ML-DFT (r2SCAN) gives Co3Cu7 (C2/m) a resistivity times mean free path of 10.7 ×10⁻¹⁶ Ω m². ML-DFT (r2SCAN) predicts that Mn$_2$Al$_5$V$_5$Cr$_3$Ga$_5$ (P4mm, No. 99) has a resistivity times mean free path of 32.5 ×10⁻¹⁶ Ω m². ML-r²SCAN+rVV10 gives CuInZrTe$_4$ (Cm, No. 8) a resistivity times mean free path of 280 ×10⁻¹⁶ Ω m². ML-DFT (r2SCAN) predicts that Zr$_2$AlSi$_3$ (P1, No. 1) has a resistivity times mean free path of 24.0 ×10⁻¹⁶ Ω m². ML-r²SCAN+rVV10 predicts that Sr$_3$InO (P6$_3$/mmc, No. 194) has a resistivity times mean free path of 36.6 ×10⁻¹⁶ Ω m². ML-DFT (r2SCAN) predicts that BaAl$_3$ (Cmcm, No. 63) has a resistivity times mean free path of 26.0 ×10⁻¹⁶ Ω m². ML-DFT (r2SCAN) gives TiPd$_5$Au$_2$ (Pbam, No. 55) a resistivity times mean free path of 19.9 ×10⁻¹⁶ Ω m². ML-DFT (r2SCAN) predicts that NiIr$_2$Ge$_3$ (P4/mmm, No. 123) has a resistivity times mean free path of 15.3 ×10⁻¹⁶ Ω m². ML-DFT (r2SCAN) gives Pt4Au (R-3m) a resistivity times mean free path of 5.96 ×10⁻¹⁶ Ω m². ML-DFT (r2SCAN) predicts that NaIrGe$_2$As (I4mm, No. 107) has a resistivity times mean free path of 18.8 ×10⁻¹⁶ Ω m². ML-DFT (r2SCAN) gives HoMg$_2$Zn$_2$ (I4/mmm, No. 139) a resistivity times mean free path of 10.7 ×10⁻¹⁶ Ω m². ML-r²SCAN+rVV10 gives Ra$_6$TiP$_3$F$_2$ (P4mm, No. 99) a resistivity times mean free path of 96 ×10⁻¹⁶ Ω m². ML-DFT (r2SCAN) predicts that ZrMo6Ga (P4/mmm) has a resistivity times mean free path of 12.4 ×10⁻¹⁶ Ω m². ML-DFT (r2SCAN) predicts that Ni$_3$SiP$_{12}$ (R-3, No. 148) has a resistivity times mean free path of 32.5 ×10⁻¹⁶ Ω m². ML-DFT (r2SCAN) predicts that La$_2$CoGe$_3$ (Fmmm, No. 69) has a resistivity times mean free path of 59.4 ×10⁻¹⁶ Ω m². ML-DFT (r2SCAN) gives Nb$_2$Fe$_9$PdPt (P4$_2$nm, No. 102) a resistivity times mean free path of 16.8 ×10⁻¹⁶ Ω m². ML-DFT (r2SCAN) predicts that CaCu$_2$Ga$_2$ (I4/mmm, No. 139) has a resistivity times mean free path of 9.8 ×10⁻¹⁶ Ω m². ML-DFT (r2SCAN) gives Ba$_2$Au$_3$Cu$_4$Sn (P-4m2, No. 115) a resistivity times mean free path of 20.9 ×10⁻¹⁶ Ω m². ML-DFT (r2SCAN) predicts that La$_{12}$Fe$_6$Zn (Im-3, No. 204) has a resistivity times mean free path of 32.3 ×10⁻¹⁶ Ω m². ML-DFT (r2SCAN) gives CaRhSi2 (Pnma) a resistivity times mean free path of 21.6 ×10⁻¹⁶ Ω m². ML-r²SCAN+rVV10 predicts that BaAu$_6$Bi$_2$ (Immm, No. 71) has a resistivity times mean free path of 21.8 ×10⁻¹⁶ Ω m². ML-DFT (r2SCAN) predicts that PdNiZnGa$_2$ (P3m1, No. 156) has a resistivity times mean free path of 10.1 ×10⁻¹⁶ Ω m². ML-DFT (r2SCAN) gives Mg14AlSb (Amm2) a resistivity times mean free path of 16.2 ×10⁻¹⁶ Ω m². ML-DFT (r2SCAN) predicts that Hf$_{11}$Zr$_4$ScTiFe$_3$Ni$_{36}$ (P1, No. 1) has a resistivity times mean free path of 29.4 ×10⁻¹⁶ Ω m².